About these data: all values are estimated by a machine-learned model of the named method and are neither calculated nor measured. Some random noise has been added.

With the estimated DFT (r2SCAN) functional, the interfacial segregation energy for interstitial N sitting between the RhGe film and the Ge(001) surface (remark: an idealized interface) works out to -2.2 eV.
According to estimated DFT (r2SCAN), the segregation energy (final minus initial energy as the dopant leaves the semiconductor interior for the best interface site) for the Y2Au (relaxed from COD 2018284)/Ge(001) heterointerface hosting Bi at a site normally held by Ge (remark: an idealized interface) equals -1.3 eV.
Note on one S atom in place of a host Si atom at the ErSb (rock salt)/Si(110) interface (remark: an idealized interface): energy of segregation (dopant at the optimal interface site minus dopant in the semiconductor) with estimated DFT (r2SCAN) is -2.9 eV.
Within the estimated DFT (r2SCAN) approximation, the segregation energy (final minus initial energy as the dopant leaves the semiconductor interior for the best interface site) for a single Ti interstitial at the Al2O3/Si3Ge(001) interface (remark: an idealized interface; a learned potential made the glass) takes the value about -2.0 eV.
Q: What is the estimated DFT (r2SCAN) interface segregation energy (lowest-energy interface site minus semiconductor bulk site) for an interstitial Pd atom at the interface that Si(001) forms with Cr (remark: an idealized interface)? A: about -1.9 eV.
For reference, the estimated DFT (r2SCAN) energy of segregation (dopant at the optimal interface site minus dopant in the semiconductor) for an extra Zr atom between lattice sites at the interface of Si(001) with an overlayer of Ta0.7Ga0.3O2.2 (remark: an idealized interface; a learned potential made the glass) is -2.1 eV.
Method: estimated DFT (r2SCAN); property: segregation energy (energy change on moving the dopant from inside the semiconductor to its most stable interface site); structure: the Ag interstitial located at the Ge(110)/Hf5Si3 (Mn5Si3 type) boundary (remark: an idealized interface); value: -2.09 eV.
For the segregation energy per dopant atom of interstitial Ag at the junction of Mo3Ge and Si(110) (remark: an idealized interface), estimated DFT (r2SCAN) yields -1.78 eV.
If you need the segregation energy (final minus initial energy as the dopant leaves the semiconductor interior for the best interface site) for the Al_i defect at the interface between Pt2Sn3 and Si(111) (remark: an idealized interface), estimated DFT (r2SCAN) gives -2.8 eV.
The best-site segregation energy obtained with estimated DFT (r2SCAN) for substitutional N on the Si site located at the Si(001)/PtGe boundary (remark: an idealized interface) is -2.0 eV.
Density functional theory with estimated DFT (r2SCAN) puts the energy of segregation (dopant at the optimal interface site minus dopant in the semiconductor) for Al occupying one Si site placed at the AlN0.14O1.29-on-Si(001) interface (remark: an idealized interface; a learned potential made the glass) at -1.1 eV.
If estimated DFT (r2SCAN) is used for the Tm0.9Zn0.1O1.45/Ge(001) heterointerface hosting one Au atom in an interstitial position (remark: an idealized interface; a learned potential made the glass), the resulting interfacial segregation energy is about -3.1 eV.
Method: estimated DFT (r2SCAN); property: interfacial dopant segregation energy; structure: substitutional As on the Si site at the interface that Si(111) forms with NbNi3 (remark: an idealized interface); value: -0.7 eV.
Estimated interfacial segregation energy (energy at the preferred interface site, taking the semiconductor interior as zero) for a single Sn atom replacing Si at the plane of contact between Al0.6Nd0.4O1.5 and Si(001) (remark: an idealized interface; a learned potential made the glass) (estimated DFT (r2SCAN)): 0.1 eV.
Modelling an interface between Hf2Si and Ge(001) containing In on the Ge sublattice (remark: an idealized interface) with estimated DFT (r2SCAN), one finds that the segregation energy per dopant atom is -1.0 eV.
Note on the IrSn2/Si(110) interface with an interstitial Co atom (remark: an idealized interface): interface segregation energy (referenced to the dopant inside the semiconductor, negative if the best interface site attracts it) with estimated DFT (r2SCAN) is -2.23 eV.
Applied to the Pt interstitial at the interface of Ni (fcc) on Si(001) (remark: an idealized interface), estimated DFT (r2SCAN) gives the interface segregation energy as -2.3 eV.
For reference, the estimated DFT (r2SCAN) dopant segregation energy (best interface site relative to the semiconductor interior, negative if the interface is preferred) for one Si atom in place of a host Ge atom at the boundary between Ge(001) and a film of HfRh (relaxed from COD 1522742) (remark: an idealized interface) is about -0.29 eV.
